Machine-learning estimates for real and hypothetical materials (not calculations).

ML-r2SCAN+rVV10 with HSE06 band edges gives Pnma LaYO3(100) on P-3m1 Ag2BaS2(0001) a VBO (LaYO₃ relative to Ag₂BaS₂) of -1.34 eV.